Surrogate-model predictions

surrogate r2SCAN+rVV10 predicts that a LiZn(100)/ScPtSb(110) stack (remark: this method failed a lab check: work of separation) has a work of separation per unit area of 1.72 J m⁻².
surrogate r2SCAN+rVV10 predicts that a scandium monosilicide (010)/orthorhombic perovskite barium titanate (010) stack (remark: this method failed a lab check: work of separation) has a work of separation per unit area of 1.49 J m⁻².
surrogate r2SCAN+rVV10 gives Fm-3m YSe(100) on Pnma LaYO3(100) (remark: this method failed a lab check: work of separation) a work of separation per unit area of 1.24 J m⁻².
surrogate r2SCAN+rVV10 gives P-3m1 PtTe2(0001) on I4/mmm TiAl3(101) a work of separation per unit area of 1.51 J m⁻².
surrogate r2SCAN+rVV10 gives a body-centered cubic tungsten(110)/ferric oxide (01-12) stack (remark: this method failed a lab check: work of separation) a work of separation per unit area of 2.59 J m⁻².
surrogate r2SCAN+rVV10 gives a barium tritelluride (100)/Th2N2Te(101) stack a work of separation per unit area of 0.55 J m⁻².
surrogate r2SCAN+rVV10 predicts that a KErTe2(0001)/indium monoselenide (0001) (P-6m2) stack has a work of separation per unit area of 0.19 J m⁻².
surrogate r2SCAN+rVV10 gives a neodymium(0001)/nickel germanide (001) stack a work of separation per unit area of 2.92 J m⁻².
surrogate r2SCAN+rVV10 gives the interface between calcium(111) and Si-ended trimolybdenum silicide (110) (A15 structure) (remark: this method has passed no lab check, and failed one on pairs that react) an interface separation energy of 2.41 J m⁻².
surrogate r2SCAN+rVV10 gives a LaPt2(111)/thorium mononitride (111) stack a work of separation per unit area of 2.77 J m⁻².
surrogate r2SCAN+rVV10 predicts that a dimolybdenum carbide (101)/strontium nitride iodide (0001) stack (remark: this method failed a lab check: work of separation) has a work of separation per unit area of 0.64 J m⁻².
surrogate r2SCAN+rVV10 predicts that a lanthanum yttrium oxide (001)/holmium oxide (110) stack has a work of separation per unit area of 1.67 J m⁻².
surrogate r2SCAN+rVV10 predicts that P6/mmm HfB2(11-20) on Pm-3n Nb3Te(100) has a work of separation per unit area of 4.7 J m⁻².
surrogate r2SCAN+rVV10 predicts that a Hf5Ge3(10-10)/gallium arsenide (100) stack (remark: this method failed a lab check: work of separation) has a work of separation per unit area of 2.79 J m⁻².
surrogate r2SCAN+rVV10 predicts that Fm-3m Pt(100) on Ibam SiSe2(100) (remark: this method failed a lab check: work of separation) has a work of separation per unit area of 1.91 J m⁻².
surrogate r2SCAN+rVV10 gives a tetrapalladium sulfide (001)/dinickel boride (110) stack a work of separation per unit area of 4.27 J m⁻².
surrogate r2SCAN+rVV10 predicts that P63/mmc Hf3Al3C5(0001) on Pnma CaZrO3(010) (remark: this method failed a lab check: work of separation) has a work of separation per unit area of 1.96 J m⁻².
surrogate r2SCAN+rVV10 predicts that a VFeSb(110)/tetragonal barium titanate (110) stack has a work of separation per unit area of 2.01 J m⁻².
surrogate r2SCAN+rVV10 predicts that a hexagonal carbon(0001)/CoPt(100) stack has a work of separation per unit area of 1.07 J m⁻².
surrogate r2SCAN+rVV10 gives an YPt3(110)/Hf5Ge3(10-11) stack a work of separation per unit area of 4.85 J m⁻².
surrogate r2SCAN+rVV10 gives a gold(100)/SrAg5(0001) stack a work of separation per unit area of 2.61 J m⁻².
surrogate r2SCAN+rVV10 predicts that a scandium monosulfide (100)/sodium telluride (111) stack (remark: this method failed a lab check: work of separation) has a work of separation per unit area of 0.24 J m⁻².
surrogate r2SCAN+rVV10 gives an Ag3Sn(100)/Hf3Si2(111) stack a work of separation per unit area of 2.67 J m⁻².
surrogate r2SCAN+rVV10 gives a diplatinum silicide (112)/monoclinic molybdenum dioxide (10-1) stack a work of separation per unit area of 1.12 J m⁻².
surrogate r2SCAN+rVV10 gives a dinickel germanide (101)/magnesium germanide (111) stack (remark: this method failed a lab check: work of separation) a work of separation per unit area of 1.77 J m⁻².
surrogate r2SCAN+rVV10 gives P-4m2 InGaSb2(001) [zincblende (100)] on P6/mmm Li3N(11-20) a work of separation per unit area of 1.49 J m⁻².
surrogate r2SCAN+rVV10 gives R-3c Ti2O3(11-20) on P4/mmm CuAu(101) a work of separation per unit area of 1.75 J m⁻².
surrogate r2SCAN+rVV10 gives a nickel(100)/chromium dioxide (100) stack a work of separation per unit area of 1.89 J m⁻².
surrogate r2SCAN+rVV10 gives R-3c GaF3(10-14) on P42/mnm Bi2MgO6(110) a work of separation per unit area of 1.53 J m⁻².
surrogate r2SCAN+rVV10 predicts that a Hf3Ge2(110)/pentamolybdenum trisilicide (101) stack has a work of separation per unit area of 4.6 J m⁻².
surrogate r2SCAN+rVV10 predicts that P63/mcm Sc5Ge3(10-10) on Fd-3m MgAl2O4(110) (remark: this method failed a lab check: work of separation) has a work of separation per unit area of 2.5 J m⁻².
surrogate r2SCAN+rVV10 predicts that a LaPb3(100)/t-HfO2(001) stack (remark: this method failed a lab check: work of separation) has a work of separation per unit area of 1.26 J m⁻².